| formula | method | remark | result |
|---|---|---|---|
| amorphous Co61B20Ga14Nb5 | ML-r²SCAN | a learned potential made the glass | ΔE_form 0.0 eV per atom |
| trigonal MgBe2N2(10-11)/trigonal SrZn2As2(0001) | ML-r2SCAN+rVV10 with HSE06 band edges | - | valence band lineup (MgBe2N2 measured from SrZn2As2) -1.2 eV |